Estimated by a model fitted to DFT

When cubic Pb(111) deposited on tetragonal Hf2Ge(112) is calculated with ML-r2SCAN+rVV10, the work of separation W_sep is 2.1 J/m2.
When cubic Yb(100) deposited on monoclinic Bi2Se3O10(110) is calculated with ML-r2SCAN+rVV10 (remark: this method failed a lab check: work of separation), the work of separation W_sep is 2 J/m2.
We ran ML-r2SCAN+rVV10 on Pm-3m NbRh3(110) on R-3m CaCN2(11-20) (remark: this method failed a lab check: work of separation) and found that its work of separation W_sep is 1.3 J/m2.
When orthorhombic Nb2B3(010) deposited on tetragonal TiAlN2(001) [rock salt (100)] is calculated with ML-r2SCAN+rVV10, the work of separation W_sep is 2.9 J/m2.
When tetragonal NbIr(110) deposited on cubic NaCl(100) is calculated with ML-r2SCAN+rVV10 (remark: this method failed a lab check: work of separation), the work of separation W_sep is 1 J/m2.
We ran ML-r2SCAN+rVV10 on TiO2(112) (I41/amd) deposited on cubic La2Sn2O7(100) and found that its work of separation W_sep is 1.7 J/m2.
We ran ML-r2SCAN+rVV10 on monoclinic Pt3Si(110) deposited on hexagonal NbGe2(10-10) and found that its work of separation W_sep is 3.2 J/m2.
We ran ML-r2SCAN+rVV10 on tetragonal SnO(001) deposited on cubic MgIn2S4(100) and found that its work of separation W_sep is 0.3 J/m2.